Estimates for ideal, clean interfaces

crystal	method	remark	result
SmRh(110)/AlF3(01-12) junction	ML-estimated r2SCAN+rVV10	this method failed a lab check: work of separation	work per unit area to separate the interface into two free surfaces 1.09 J/m2
MgPd(111)/SnSb2Te4(0001) junction	ML-estimated r2SCAN+rVV10	this method failed a lab check: work of separation	work per unit area to separate the interface into two free surfaces 1.58 J/m2
P63/mmc PtSn(10-11) on Pm-3m ZrRh3(100)	ML-estimated r2SCAN+rVV10	-	work per unit area to separate the interface into two free surfaces 3.41 J/m2
NiAl(110) bonded to graphite-type C(0001)	ML-estimated r2SCAN+rVV10	this method failed its lab check	reversible work per unit area to separate the interface into two free surfaces 0.27 J/m2
Cu(111)/KYS2(0001) junction	ML-estimated r2SCAN+rVV10	this method failed a lab check: work of separation	work per unit area to separate the interface into two free surfaces 0.34 J/m2
ZnTe(110)/FeSi(110) junction	ML-estimated r2SCAN+rVV10	-	work per unit area to separate the interface into two free surfaces 1.64 J/m2
P63/mmc AuSn(0001) on P6322 Ni3N(10-11)	ML-estimated r2SCAN+rVV10	-	work per unit area to separate the interface into two free surfaces 3.2 J/m2
LuNiSb(110)/Cs2GeF6(110) junction	ML-estimated r2SCAN+rVV10	-	work per unit area to separate the interface into two free surfaces 0.56 J/m2
Ca(001) on PbO(001) (litharge structure)	ML-estimated r2SCAN+rVV10	this method failed a lab check: a work of adhesion's change between two substrates	reversible work per unit area to separate the interface into two free surfaces 0.46 J/m2
Rh(100)/SnSe(100) [Pnma] junction	ML-estimated r2SCAN+rVV10	this method failed a lab check: work of separation	work per unit area to separate the interface into two free surfaces 2.17 J/m2
P6/mmm LaZn5(11-21) on P41212 TeO2(101)	ML-estimated r2SCAN+rVV10	this method failed a lab check: work of separation	work per unit area to separate the interface into two free surfaces 2.2 J/m2
Fm-3m HfB12(111) on F-43m BN(111)B	ML-estimated r2SCAN+rVV10	this method failed a lab check: work of separation	work per unit area to separate the interface into two free surfaces 4.62 J/m2
Ti3B4(001)/Ni3S2(01-12) junction	ML-estimated r2SCAN+rVV10	-	work per unit area to separate the interface into two free surfaces 4.25 J/m2
Zr(0001) bonded to Sr2TiO4(001)	ML-estimated r2SCAN+rVV10	this method failed a lab check: a work of adhesion's change between two substrates	reversible work per unit area to separate the interface into two free surfaces 1.86 J/m2
Cmcm Sr2Ta2O7(010) on I-42d MgSiAs2(101)	ML-estimated r2SCAN+rVV10	-	work per unit area to separate the interface into two free surfaces 0.73 J/m2
Ru(0001) bonded to Pb-terminated PbTiO3(100)	ML-estimated r2SCAN+rVV10	this method failed a lab check: a work of adhesion's change between two substrates	reversible work per unit area to separate the interface into two free surfaces 1.13 J/m2
Fm-3m Al(100) on Fm-3m NaBr(100)	ML-estimated r2SCAN+rVV10	this method failed a lab check: work of separation	work per unit area to separate the interface into two free surfaces 0.27 J/m2
NiSb(10-11)/hexagonal ZnS(10-10) [4H polytype] junction	ML-estimated r2SCAN+rVV10	this method failed a lab check: work of separation	work per unit area to separate the interface into two free surfaces 1.36 J/m2
Al(111)/YGa2(11-20) junction	ML-estimated r2SCAN+rVV10	-	work per unit area to separate the interface into two free surfaces 1.96 J/m2
Fm-3m Ir(111) on Fm-3m RbBr(110)	ML-estimated r2SCAN+rVV10	this method failed a lab check: work of separation	work per unit area to separate the interface into two free surfaces 0.61 J/m2
MgPd(111)/FeRh(110) junction	ML-estimated r2SCAN+rVV10	-	work per unit area to separate the interface into two free surfaces 2.97 J/m2
CoSi2(110)/HfIr3(111) junction	ML-estimated r2SCAN+rVV10	-	work per unit area to separate the interface into two free surfaces 4.61 J/m2
I4/mmm KrF2(101) on R-3 ZnPdF6(01-12)	ML-estimated r2SCAN+rVV10	-	work per unit area to separate the interface into two free surfaces 0.3 J/m2
LaPb3(100)/LaSn3(100) junction	ML-estimated r2SCAN+rVV10	-	work per unit area to separate the interface into two free surfaces 1.77 J/m2